Machine-learning estimates, not calculations

Pt3Sn(111) on Ga2O3(11−20) (corundum structure) was studied in ML-predicted r2SCAN+rVV10 (remark: this method failed a lab check: a work of adhesion's change between two substrates), where its work of interfacial separation per unit area equals 1.32 J/m².

Within ML-predicted r2SCAN+rVV10, a Pm-3m TbMg(100)/Pm-3m YAg(111) junction is found to have an interface separation energy of 2.2 J/m².

Within ML-predicted r2SCAN+rVV10, Ni(111) on top of Mo-terminated SrMoO3(001) (remark: this method has passed no lab check, and failed one on pairs that react) is found to have a work of interfacial separation per unit area of 2.48 J/m².

Within ML-predicted r2SCAN+rVV10, a Pm-3m NbRh3(100)/P6/mmm VB2(10-11) junction is found to have an interface separation energy of 4.48 J/m².

a Fd-3m ZnCr2O4(100)/C2/c Li3TaO4(001) junction was studied in ML-predicted r2SCAN+rVV10, where its interface separation energy equals 1.68 J/m².

Within ML-predicted r2SCAN+rVV10, a Pm-3m TmIn3(110)/R-3m RbLaO2(0001) junction (remark: this method failed a lab check: work of separation) is found to have an interface separation energy of 0.4 J/m².

Cmcm NiB(110) on Fm-3m Co2FeAl(110) was studied in ML-predicted r2SCAN+rVV10, where its interface separation energy equals 3.9 J/m².

Within ML-predicted r2SCAN+rVV10, a Fm-3m Co2MnSi(111)/C2/c ZnSiO3(100) junction (remark: this method failed a lab check: work of separation) is found to have an interface separation energy of 1.84 J/m².

Fd-3m MgRh2O4(110) on P6322 CaTa4O11(10-12) was studied in ML-predicted r2SCAN+rVV10, where its interface separation energy equals 2.32 J/m².

Within ML-predicted r2SCAN+rVV10, F-43m TiCoSb(110) on P21/c SrBiO3(10-1) is found to have an interface separation energy of 3.53 J/m².

a Fm-3m HoTe(100)/I4/mmm In(001) junction was studied in ML-predicted r2SCAN+rVV10, where its interface separation energy equals 0.92 J/m².

Within ML-predicted r2SCAN+rVV10, a Pm-3m LiTl(110)/Fm-3m CaO(100) junction (remark: this method failed a lab check: work of separation) is found to have an interface separation energy of 0.81 J/m².

Within ML-predicted r2SCAN+rVV10, an I4/mmm TiGa3(101)/R-3c Al2O3(01-12) junction (remark: this method failed a lab check: work of separation) is found to have an interface separation energy of 1.14 J/m².

Within ML-predicted r2SCAN+rVV10, Al(111) on top of ZnWO4(010) (remark: this method failed a lab check: a work of adhesion's change between two substrates) is found to have a work of interfacial separation per unit area of 0.91 J/m².

a P-3m1 Ag2F(01-11)/Pnma NiSi(111) junction was studied in ML-predicted r2SCAN+rVV10, where its interface separation energy equals 2.11 J/m².

Within ML-predicted r2SCAN+rVV10, a P3121 GeO2(01-11)/Fm-3m BaS(100) junction is found to have an interface separation energy of 1.31 J/m².